Machine-learning estimates, not calculations

Formula; Symmetry; System; Method; Remark; Result
4H-SiC; P63mc; Ge on Si's site next to interstitial Si; ML-predicted hybrid DFT (HSE06); shallow levels aren't counted; transition level below conduction band (+2/+1) 1.06 eV
baddeleyite-type HfO₂; -; V(O)-N(O) pair; ML-estimated hybrid DFT (HSE06); shallow levels aren't counted; transition level below conduction band (+6/+4) 4.79 eV